Estimated by a model fitted to DFT

[ML-predicted r2SCAN+rVV10] ZrGe(001)/HfTe3(001) interface: work of separation per unit area = 0.98 J/m^2
[ML-predicted r2SCAN+rVV10] FePt(001)/TiB2(0001) interface: work of separation per unit area = 6.04 J/m^2